Predictions of a model fitted to DFT for real and hypothetical materials:

According to ML-r2SCAN meta-GGA, CdMoSO6 (P-421m, #113) has a high-frequency dielectric constant ε_∞ (r2SCAN) of 3.64. According to ML-r2SCAN meta-GGA, Ba3Te2S9 (P63/mmc) has a high-frequency dielectric constant ε_∞ (r2SCAN) of 6.75. At the ML-r2SCAN meta-GGA level, Cs2Se3 (Cmc21, #36) shows a high-frequency dielectric constant ε_∞ (r2SCAN) of 4.64. According to ML-r2SCAN meta-GGA, Zn2InAsTe2 (R3m, #160) has a high-frequency dielectric constant ε_∞ (r2SCAN) of 9.2. At the ML-r2SCAN+rVV10 and HSE06 level, MgZnNiPtS4 (P-1, #2) shows an electronic contribution to the dielectric constant of 7.75. According to ML-r2SCAN+U and HSE06, YbFe(AsO4)2 (I-4m2, #119) has an electronic contribution to the dielectric constant of 3.84. According to ML-r2SCAN meta-GGA, AgBe6Au11O24 (C2/m, #12) has a high-frequency dielectric constant ε_∞ (r2SCAN) of 6.66. At the ML-HSE06 hybrid DFT level, Sb2MoP3Pt3O18 (P-1, #2) shows an electronic contribution to the dielectric constant of 4.20. At the ML-r2SCAN meta-GGA level, Rb2HfTe3O12 (C2/c) shows an electronic contribution to the dielectric constant of 3.57. According to ML-r2SCAN+U and HSE06, Sr2CoO3I (P21/m, #11) has an electronic contribution to the dielectric constant of 4.40. According to ML-r2SCAN+U and HSE06, CdNi3Mo8O28 (Pnna, #52) has an electronic contribution to the dielectric constant of 4.00. According to ML-r2SCAN and r2SCAN+rVV10, LiAlS2 (I-42d) has an electronic contribution to the dielectric constant of 4.04.